Estimated by a model fitted to DFT

According to surrogate DFT-HSE06, O incorporated on the Si sublattice neighboring Ge incorporated on the C sublattice in 4H-SiC (P63mc, #186) has a binding energy (positive if they attract) (Ge_C(0) + O_Si(+2) → Ge_C–O_Si(+2)) of 1.72 eV. At the estimated DFT-HSE06 level, Ga incorporated on the La sublattice neighboring C incorporated on the La sublattice in A-La2O3 shows a binding energy (positive if they attract) (C_La(+2) + Ga_La(+1) → C_La–Ga_La(+3)) of 0.71 eV. According to estimated DFT-HSE06, a N vacancy neighboring Cl incorporated on the N sublattice in Si2N2O (Cmc21, #36) (remark: shallow levels aren't counted) has a transition level above valence band (+1/-1) of 4.39 eV. According to ML-DFT-HSE06, interstitial Cu neighboring a Zn vacancy in ZnO has a binding energy (positive if they attract) (v_Zn(-2) + Cu_i(+1) → v_Zn–Cu_i(-1)) of 2.68 eV. At the estimated DFT-r2SCAN level, Ba migration by the vacancy mechanism in Si (Fd-3m) (diamond-cubic, on Si's site, paired with a vacancy of Si, charge -2) shows a migration barrier of 2.32 eV. According to surrogate DFT-HSE06, interstitial Be neighboring S incorporated on the N sublattice in GaN has a binding energy (positive if they attract) (between neutral defects) of -0.38 eV. At the ML-predicted DFT-HSE06 level, Na incorporated on the Sr sublattice neighboring Cd incorporated on the Ti sublattice in tetragonal SrTiO3 shows a binding energy (positive if they attract) (between neutral defects) of 0.32 eV. At the estimated DFT-HSE06 level, interstitial Na neighboring Si incorporated on the N sublattice in h-BN shows a binding energy (positive if they attract) (Si_N(-1) + Na_i(+1) → Si_N–Na_i(0)) of 1.88 eV. According to ML-DFT-HSE06, Al on Ge's site next to O on Ge's site in diamond-cubic Ge (Fd-3m) has a binding energy (positive if they attract) (Fermi level at the valence band's top) of 1.57 eV. According to ML-estimated DFT-HSE06, interstitial K neighboring P incorporated on the In sublattice in CuAu-type In0.5Ga0.5As (long-range-ordered alloy) has a binding energy (positive if they attract) (between neutral defects) of 0.38 eV. At the ML-predicted DFT-HSE06 level, interstitial Cr neighboring As incorporated on the O sublattice in m-HfO2 (remark: shallow levels aren't counted) shows a transition level below conduction band (+6/+5) of 4.29 eV. At the ML-estimated DFT-HSE06 level, interstitial Mn neighboring interstitial Cr in ordered Hf0.5Zr0.5O2 (Pc, #7) (long-range-ordered alloy) shows a binding energy (positive if they attract) (Fermi level at the host's own trapped hole's level) of -3.13 eV. According to surrogate DFT-HSE06, interstitial Cl neighboring Ca incorporated on the Sc sublattice in cubic Sc2O3 (remark: shallow levels aren't counted) has a transition level above valence band (-1/-2) of 4.19 eV. According to ML-DFT-HSE06, interstitial F neighboring Be incorporated on the Ga sublattice in GaP has a binding energy (positive if they attract) (between neutral defects) of 1.57 eV. According to surrogate DFT-HSE06, O incorporated on the P sublattice neighboring Cl incorporated on the P sublattice in InP has a binding energy (positive if they attract) (Fermi level at mid-gap) of -0.24 eV. According to estimated DFT-HSE06, interstitial C neighboring Ti incorporated on the Al sublattice in alpha-Al2O3 (R-3c, #167) has a binding energy (positive if they attract) (Ti_Al(+1) + C_i(+2) → Ti_Al–C_i(+3)) of -0.48 eV. According to ML-predicted DFT-r2SCAN, the Ta–vacancy pair moving on the Zr sublattice in tetragonal ZrO2 (charge state -3) has a migration barrier of 3.4 eV. At the ML-estimated DFT-HSE06 level, an As vacancy neighboring Cl incorporated on the As sublattice in zinc-blende BAs shows a binding energy (positive if they attract) (Cl_As(+1) + v_As(0) → Cl_As–v_As(+1)) of 1.3 eV. At the estimated DFT-HSE06 level, Mg on Ga's site next to interstitial H in InGaZnO4 (P2/m) (an ordered alloy) shows a binding energy (positive if they attract) (Mg_Ga(0) + H_i(+1) → Mg_Ga–H_i(+1)) of 0.29 eV. At the ML-predicted DFT-HSE06 level, interstitial Cu neighboring As incorporated on the Ga sublattice in β-Ga2O3 (C2/m, #12) shows a binding energy (positive if they attract) (As_Ga(+2) + Cu_i(+1) → As_Ga–Cu_i(+3)) of -0.55 eV. According to estimated DFT-HSE06, interstitial K neighboring Sn on a lattice site in diamond (C) has a binding energy (positive if they attract) (Sn_C(0) + K_i(+1) → Sn_C–K_i(+1)) of -0.07 eV. At the estimated DFT-r2SCAN level, the La–vacancy pair moving on the Zn sublattice in zinc-blende ZnS (charge state -1) shows a migration barrier of 1.92 eV. According to surrogate DFT-HSE06, interstitial H neighboring Ca incorporated on the In sublattice in cubic In2O3 has a binding energy (positive if they attract) (Ca_In(0) + H_i(+1) → Ca_In–H_i(+1)) of 0.46 eV. At the ML-estimated DFT-HSE06 level, Co migration by the interstitial mechanism in SiGe (F-43m) (ordered zinc-blende, charge 0) shows a migration barrier of 0.41 eV. According to ML-estimated DFT-HSE06, a native N interstitial neighboring Li incorporated on the Al sublattice in AlN has a binding energy (positive if they attract) (Li_Al(0) + N_i(+2) → Li_Al–N_i(+2)) of 3.26 eV. According to ML-predicted DFT-HSE06, interstitial Mn neighboring Cu incorporated on the W sublattice in 2H-WSe2 (remark: shallow levels aren't counted) has a transition level above valence band (0/-1) of 1.3 eV. According to ML-predicted DFT-HSE06, interstitial H neighboring As incorporated on the Si sublattice in beta-Si3N4 has a binding energy (positive if they attract) (Fermi level at the conduction band's bottom) of -0.36 eV. At the ML-predicted DFT-HSE06 level, a Si antisite on the Hf site neighboring Mg incorporated on the Si sublattice in HfSiO4 (I41/amd, #141) (remark: shallow levels aren't counted) shows a transition level above valence band (-1/-2) of 1.8 eV. At the ML-estimated DFT-HSE06 level, Ge incorporated on the Si sublattice neighboring Ga incorporated on the O sublattice in quartz (SiO2) (P3221, #154) (remark: shallow levels aren't counted) shows a transition level above valence band (0/-1) of 4.33 eV. According to ML-estimated DFT-HSE06, P incorporated on the Si sublattice neighboring Be incorporated on the Si sublattice in zircon-type ZrSiO4 has a binding energy (positive if they attract) (between neutral defects) of 5.05 eV. According to ML-DFT-HSE06, migration of the S interstitial in AlAs (charge state 0) has a migration barrier of 1.13 eV. According to estimated DFT-HSE06, Y incorporated on the Ti sublattice neighboring Fe incorporated on the Ti sublattice in anatase TiO2 (remark: shallow levels aren't counted) has a transition level above valence band (+2/+1) of 0.75 eV.